# Properties predicted by machine learning for possibly hypothetical materials

NaAlSn5 (space group No. 4) / ML-HSE06 / estimated band gap 0.68 eV
RbCoS4 (space group P-1) / ML-HSE06 / estimated band gap 2.03 eV
Bi2Lu4S9 (space group No. 11) / ML-HSE06+D3 / estimated band gap 2.17 eV
FrSi3BiS2O14 (space group No. 2) / ML-HSE06 / estimated band gap 6.21 eV
Cd2AgBiS4 (space group No. 10) / ML-HSE06 / estimated band gap 0.75 eV
Y6AuSe3S2 (space group C2/m) / ML-HSE06 / estimated band gap 0.00 eV
MgAu2HfO4 (space group No. 60) / ML-HSE06 / estimated band gap 2.79 eV
CsRb3Mn4O10 (space group P21/c) / ML-HSE06 / estimated band gap 3.03 eV